Task: estimate the ML-r2SCAN with hybrid band edges result for a-Si0.7Y0.3O1.85 on a 1L WS2 substrate (remark: a learned potential made the glass; this method failed a lab check).
Answer: conduction-edge offset (Si0.7Y0.3O1.85 relative to WS2) 2.4 eV

Task: estimate the ML-r2SCAN with hybrid band edges result for a-Ti0.9Tb0.1O1.95 on a GaN substrate (remark: a learned potential made the glass; this method failed a lab check; 4f levels left out).
Answer: conduction-edge offset (Ti0.9Tb0.1O1.95 relative to GaN) 0.7 eV

Q: What does ML-r2SCAN with hybrid band edges give for amorphous Zr0.6Dy0.4O1.54N0.17 on 4H-SiC (remark: a learned potential made the glass; this method failed a lab check; 4f levels left out)?
A: The conduction-edge offset (Zr0.6Dy0.4O1.54N0.17 relative to 4H-SiC) is 0.1 eV.

Q: What does ML-r2SCAN with hybrid band edges give for amorphous Hf0.9Y0.1O1.95 on monolayer WS2 (remark: a learned potential made the glass; this method failed a lab check)?
A: The conduction-edge offset (Hf0.9Y0.1O1.95 relative to WS2) is 2.0 eV.

Q: What does ML-r2SCAN with hybrid band edges give for a-Al0.8Sm0.2O1.09N0.27 on a 1L MoS2 substrate (remark: a learned potential made the glass; this method failed a lab check; 4f levels left out)?
A: The conduction-edge offset (Al0.8Sm0.2O1.09N0.27 relative to MoS2) is 2.5 eV.

Q: What does ML-r2SCAN with hybrid band edges give for a-ZrTiO4 on a 4H-SiC substrate (remark: a learned potential made the glass; this method failed a lab check)?
A: The conduction-edge offset (ZrTiO4 relative to 4H-SiC) is -0.2 eV.

Task: estimate the ML-r2SCAN with hybrid band edges result for a-Si0.8Ga0.2O1.9 on an InP substrate (remark: a learned potential made the glass; this method failed a lab check).
Answer: conduction-edge offset (Si0.8Ga0.2O1.9 relative to InP) 3.5 eV

Q: What does ML-r2SCAN with hybrid band edges give for a-Ta0.9Hf0.1O2.45 on a 4H-SiC substrate (remark: a learned potential made the glass; this method failed a lab check)?
A: The conduction-edge offset (Ta0.9Hf0.1O2.45 relative to 4H-SiC) is 0.4 eV.